rhombohedral Y4FeNbZn2 (R-3m) / ML-r2SCAN meta-GGA / minimum unscreened plasma frequency 2.06 eV
triclinic Ca4TeSe2S (P-1) / ML-r²SCAN+rVV10 / conduction-band density-of-states effective mass 0.78 m_e
rhombohedral Mg2Cu5Pd12 (R-3m) / ML-r2SCAN meta-GGA / localised surface plasmon Q factor (−ε1/ε2) for 633 nm light 0.52
tetragonal Y6Nb6Fe6Co5 (I4/mmm) / ML-r2SCAN meta-GGA / theoretical density 7.10 g cm⁻³
orthorhombic Zn(BF4)2 (Fddd) / ML-r2SCAN meta-GGA / hole DOS mass mdh 19.4 m_e
orthorhombic Fe(IO3)2 (P212121) / ML-r²SCAN+rVV10 / estimated direct gap Eg,dir with spin-orbit coupling included 1.12 eV
orthorhombic SrCo2GaN (Cmcm) / ML-r2SCAN meta-GGA / magnon band width 450 meV
orthorhombic SrCaMnTe3 (Cmcm) / ML-r²SCAN+rVV10 and PBEsol+U / birefringence magnitude 0.068
CsPu2Br6 (C2/m) / ML-r²SCAN+rVV10 / volume magnetization μ0M 0.402 T
monoclinic La3Zr15Zn2Mo (P2/m) / ML-r2SCAN meta-GGA / largest intraband plasma frequency 2.47 eV
Sc8Ge3Se4S (R-3m) / ML-r2SCAN meta-GGA / small-sphere absorption in water over the 700–1350 nm range 7.15 μm²/μm³
hexagonal Sc2AlB6 (P6/mmm) / ML-r2SCAN meta-GGA / lowest bulk plasmon energy 20.4 eV
Sc6C2NClO (R3m) / ML-r2SCAN meta-GGA / R(650 nm) 30.2 %
lithium (110) coating on orthorhombic perovskite-type lanthanum scandate (100) / ML-r²SCAN+rVV10 / metal–substrate distance 1.46 Å
hexagonal Mn5Zn3 (P63/mcm) / ML-r2SCAN meta-GGA / elastic modulus 135 GPa
Ba3AuY3Si2 (R-3m) / ML-r2SCAN meta-GGA / elastic stiffness constant C33 40 GPa